ML-r²SCAN with HSE06 band edges gives a vacant O site in zinc molybdenum oxide (Cmcm) (Δμ at the growth limit of lowest defect ΔHf) (remark: further charges may be stable) a ΔHf (EF = E_VBM + Eg/2) of 1.78 eV.